Machine-learning estimates, not calculations

When a nearest-neighbor pair of a N interstitial and the O vacancy in monoclinic HfO2 (space group P21/c) is calculated with ML-estimated HSE06 (remark: shallow levels aren't counted), the thermodynamic charge transition level (-1/-3) from the valence band is 5.23 eV.